Estimated by a model fitted to DFT

According to ML-estimated r2SCAN+rVV10, a film of CrB4(100) (Pnnm) on NdS2(010) (P21/c) (remark: this method failed a lab check: work of separation) has a work of separation of 2.56 J/m².
At the ML-estimated r2SCAN+rVV10 level, a film of MoSi2(001) (I4/mmm) on SrSe(100) (Fm-3m) (remark: this method failed a lab check: work of separation) shows a work of separation of 0.77 J/m².
At the ML-estimated r2SCAN+rVV10 level, a film of PdAs2(100) (Pa-3) on ZrS3(001) (P21/m) (remark: this method failed a lab check: work of separation) shows a work of separation of 0.3 J/m².
At the ML-estimated r2SCAN+rVV10 level, Fm-3m SrF2(111) on P-421m BaSe3(100) shows a work of separation of 0.47 J/m².
According to ML-estimated r2SCAN+rVV10, a film of WC(11-20) (P-6m2) on V2MoO8(010) (Cmm2) (remark: this method failed a lab check: work of separation) has a work of separation of 2.72 J/m².
According to ML-estimated r2SCAN+rVV10, a film of Ta(110) (Im-3m) on Ag2BaSnS4(001) (I222) (remark: this method failed a lab check: work of separation) has a work of separation of 2.93 J/m².
At the ML-estimated r2SCAN+rVV10 level, Fm-3m Ca(110) on Fd-3m Si(111) (remark: this method failed a lab check: work of separation) shows a work of separation of 2.55 J/m².
At the ML-estimated r2SCAN+rVV10 level, Sn(100) bonded to MgF2(110) (rutile type) (remark: this method failed a lab check: a work of adhesion's change between two substrates) shows a work of separation of 0.34 J/m².
At the ML-estimated r2SCAN+rVV10 level, P6/mmm TiB2(0001) on R-3m CsICl2(01-12) (remark: this method failed a lab check: work of separation) shows a work of separation of 3.12 J/m².
According to ML-estimated r2SCAN+rVV10, a film of Pt(110) (Fm-3m) on CdTe(100) (F-43m) (remark: this method failed a lab check: work of separation) has a work of separation of 2.41 J/m².
According to ML-estimated r2SCAN+rVV10, Zn(0001) bonded to PdSi(011) (MnP type) (remark: this method has passed no lab check, and failed one on pairs that react) has a work of separation of 1.71 J/m².
According to ML-estimated r2SCAN+rVV10, a film of Ag(111) (Fm-3m) on Na3As(10-10) (P63/mmc) (remark: this method failed a lab check: work of separation) has a work of separation of 0.7 J/m².
According to ML-estimated r2SCAN+rVV10, P63/mmc Ti2InN(0001) on R-3 ZnTiO3(0001) (remark: this method failed a lab check: work of separation) has a work of separation of 3.09 J/m².
At the ML-estimated r2SCAN+rVV10 level, a film of MgSiN2(100) (Pna21) on CuGaS2(101) (I-42d) shows a work of separation of 1.42 J/m².
According to ML-estimated r2SCAN+rVV10, a film of AlAs(100) (F-43m) on HfO2(001) (P42/nmc) has a work of separation of 1.44 J/m².
At the ML-estimated r2SCAN+rVV10 level, I41/amd SrCu2O2(100) on P42/mnm NiF2(110) shows a work of separation of 0.88 J/m².
According to ML-estimated r2SCAN+rVV10, a film of VTc(110) (Pm-3m) on Sc3InN(110) (Pm-3m) has a work of separation of 2.69 J/m².
At the ML-estimated r2SCAN+rVV10 level, a film of LuRh2(111) (Fd-3m) on TbHg(111) (Pm-3m) shows a work of separation of 3.92 J/m².
At the ML-estimated r2SCAN+rVV10 level, a film of YGe3(010) (Cmcm) on LaGa2(10-12) (P6/mmm) shows a work of separation of 2.25 J/m².
According to ML-estimated r2SCAN+rVV10, Pm-3m TiRu(111) on Pm-3m TiRe(111) has a work of separation of 7.18 J/m².
According to ML-estimated r2SCAN+rVV10, a film of HfB2(11-20) (P6/mmm) on Rh(100) (Fm-3m) has a work of separation of 5.4 J/m².
According to ML-estimated r2SCAN+rVV10, a film of BaHCl(001) (P4/nmm) on TiPtGe(100) (F-43m) has a work of separation of 0.92 J/m².
At the ML-estimated r2SCAN+rVV10 level, P3121 Te(10-10) on P63/mmc Al5C3N(0001) shows a work of separation of 0.43 J/m².
At the ML-estimated r2SCAN+rVV10 level, a film of SrPd5(0001) (P6/mmm) on RuO2(101) (P42/mnm) shows a work of separation of 2.2 J/m².
According to ML-estimated r2SCAN+rVV10, a film of CuScO2(11-20) (P63/mmc) on ZnSnO3(11-20) (R3c) has a work of separation of 1.55 J/m².
According to ML-estimated r2SCAN+rVV10, a film of TaSe3(001) (P21/m) on LiI(110) (Fm-3m) (remark: this method failed a lab check: work of separation) has a work of separation of 0.25 J/m².
According to ML-estimated r2SCAN+rVV10, a film of SrGa4(103) (I4/mmm) on FeAl6(100) (Cmcm) has a work of separation of 1.51 J/m².
According to ML-estimated r2SCAN+rVV10, a film of Ru5Si3(100) (Pbam) on Rh(111) (Fm-3m) has a work of separation of 4.62 J/m².
According to ML-estimated r2SCAN+rVV10, a film of SrHg(100) (Pm-3m) on WSe2(0001) (P63/mmc) (remark: this method failed a lab check: work of separation) has a work of separation of 1.07 J/m².
According to ML-estimated r2SCAN+rVV10, a film of Th(100) (Fm-3m) on Ru(0001) (P63/mmc) has a work of separation of 4.04 J/m².
According to ML-estimated r2SCAN+rVV10, a film of Re(10-10) (P63/mmc) on Pd(110) (Fm-3m) has a work of separation of 4.36 J/m².
According to ML-estimated r2SCAN+rVV10, a film of ThTe(110) (Pm-3m) on CdSe(110) (F-43m) (remark: this method failed a lab check: work of separation) has a work of separation of 1.05 J/m².